Values estimated by a neural network for real and hypothetical materials (not calculations)

Tl$_{3}$BiI$_{6}$ (space group P2$_{1}$/c, #14), Mg in an interstitial position; an ML model of the study of a defect (r2SCAN+rVV10, against HSE06's band edges) (remark: further charges may be stable); defect's formation energy in mid-gap, under the growth that favours it: 1.07 eV
cadmium germanium arsenide (space group I$\bar{4}$2d, #122), Al dopant on a Ge site, in the growth environment that most promotes this defect; ML-r2SCAN with HSE06 band edges (remark: further charges may be stable); formation energy with Fermi level in mid gap: 0.26 eV
BiRhSe (space group P2$_{1}$3, #198), Sb dopant on a Se site, in the growth environment that most promotes this defect; ML-r2SCAN with HSE06 band edges (remark: further charges may be stable); formation energy with Fermi level in mid gap: 0.73 eV
BaUSiO$_{6}$ (space group P4$_{2}$/m, #84), Ti dopant on a U site, in the growth environment that most promotes this defect; ML-r2SCAN with HSE06 band edges (remark: further charges may be stable); formation energy with Fermi level in mid gap: 2.70 eV
Ba$_{3}$W$_{2}$O$_{9}$ (space group R$\bar{3}$c, #167), Cl in an interstitial position; an ML model of the study of a defect (r2SCAN, against HSE06's band edges) (remark: further charges may be stable); defect's formation energy in mid-gap, under the growth that favours it: 4.14 eV
CaSr$_{2}$As$_{2}$ (space group P$\bar{3}$m1, #164), Ca-on-Sr antisite defect, in the growth environment that most promotes this defect; ML-r2SCAN+rVV10 with HSE06 band edges (remark: further charges may be stable); formation energy with Fermi level in mid gap: 0.15 eV
BaMg$_{2}$As$_{2}$ (space group Pnma, #62), Mg-on-As antisite defect, in the growth environment that most promotes this defect; ML-r2SCAN with HSE06 band edges (remark: further charges may be stable); formation energy with Fermi level in mid gap: 1.85 eV
NiSr$_{2}$MgSi$_{2}$O$_{8}$ (space group P$\bar{3}$m1, #164), Mg vacancy, in the growth environment that most promotes this defect; ML-r2SCAN with HSE06 band edges (remark: further charges may be stable); formation energy with Fermi level in mid gap: 0.57 eV